Approximate values: calculated results with some random noise added.

The table lists the approximate dielectric-dependent hybrid + SOC conduction band offset (LaGaO3 relative to PbTiO3) for the PbTiO3–LaGaO3 heterointerface on PbTiO3(001) (remark: this method failed a lab check: barrier for electrons) as 2.00 eV.
Next is Sn_Al or Sn_Ga at the Al0.5Ga0.5As/GaAs(001) interface (0.78·10¹⁴ at./cm²), where approximate r2SCAN puts the E_seg (relative to bulk GaAs) at 0.01 eV.
Here the work per unit area to separate the interface without relaxation for a largely disordered HfPb gate electrode on a-HfO2 (remark: a learned potential made the glass) is given by approximate r2SCAN as 2.09 J m⁻².
With the approximate r2SCAN+rVV10 with HSE06 band edges functional, the valence band offset (WSeTe relative to PtS2) for 1L-PtS2/1L-WSeTe (remark: this method failed a lab check: barrier for holes) works out to about 2.19 eV.
The metastable trap level E_t − E_v (+1/0) obtained with approximate r2SCAN for a nearest-neighbor W_Hf–Mg_Hf pair in m-HfO2 is -0.17 eV.
The value we adopt for the approximate r2SCAN lowest energy found at a separation of 3.38 Å relative to the nearest-neighbor pair (charge state -2) of a nearest-neighbor N_O–N_O pair in zircon (ZrSiO4) is about 0.08 eV.
Using approximate r2SCAN, we find that the upper bound on the 3D migration barrier for Si_i diffusion in YOF (R-3m, rhombohedral, net charge +4) (remark: In r2SCAN a form with the displaced host atom further from the guest, or the host further rearranged, lies up to 0.3 eV below the lowest compact form; In r2SCAN the search met a form with two or more host atoms on other elements' sites, 2.6 eV under the path's top; The r2SCAN search in 96 sites also met a path whose top is at only about 1.6 eV; The lowest form's or the saddle's largest moves, in the smaller cell and then in HSE06, add up to over 0.8 Å, so HSE06's value is less sure) is about 4.1 eV.
For PtSTe on PtTeSe (remark: this method failed a lab check: barrier for holes), approximate r2SCAN+rVV10 with HSE06 band edges gives the valence band offset (PtTeSe relative to PtSTe) as -0.9 eV.
Turning to the AlAs–Al0.375Ga0.625As0.5P0.5 heterointerface on GaAs(001), the approximate HSE06 + SOC conduction band offset (Al0.375Ga0.625As0.5P0.5 relative to AlAs) amounts to 0.2 eV.
We consider a nearest-neighbor N_O–Cu_Zn pair in ZnO, for which the approximate HSE06 metastable trap depth E_c − E_t (+2/+1) is 0.77 eV.
For Cl_i diffusion in Y2O3 (Ia-3, bixbyite, singly positive), we find the approximate HSE06 E_mig for 3D diffusion to be about 1.7 eV.
For reference, the approximate r2SCAN with hybrid band edges ΔE_v (barrier for holes) for the a-Sc0.6Ga0.4O1.5–GaN interface (remark: a learned potential made the glass) is 0.58 eV.
Within approximate r2SCAN, the metastable trap level E_t − E_v (+3/+2) for a nearest-neighbor H_i–Va_O pair in polar orthorhombic HfO2 (Pca21) comes to 2.56 eV.
Using approximate HSE06, we find that the complex binding energy for p-type limit, E_F = E_v (> 0 is attractive) for a nearest-neighbor O_i–W_In pair in InGaZnO4 (P2/m, alloy in an ordered configuration) (remark: W_In(+3) may not be converged) is about -0.9 eV.
At the approximate r2SCAN with hybrid band edges level, the ΔE_v (barrier for holes) for the a-Si0.7Hf0.3O2–InSb interface (remark: a learned potential made the glass; this method failed its lab check) is about 4.0 eV.
The approximate r2SCAN+rVV10 prediction for the energy per unit area to separate the interface into unrelaxed slabs of monolayer BiOI on Y(0001) (remark: the sheet didn't stay whole) is about 1.6 J m⁻².
For GaN/Al0.5Ga0.5N on ZnO(10−10), the conduction band offset (Al0.5Ga0.5N relative to GaN) expected from approximate HSE06 + SOC is 0.26 eV.
For a nearest-neighbor Va_Si–P_Si pair in β-Si3N4 (remark: the host may rearrange around P_Si–v_Si(-2); P_Si–v_Si can rearrange into a lower defect), the approximate HSE06 trap level E_t − E_v (-2/-3) is about 2.97 eV.
